Estimated by a model fitted to DFT

## monoclinic HfO2 (P21/c), single Ni interstitial as a nearest neighbour of one Re atom in place of a host Hf atom
ML-predicted HSE06 results
remark: shallow levels aren't counted
+4/+3 charge-state transition energy above the VBM: 1.62 eV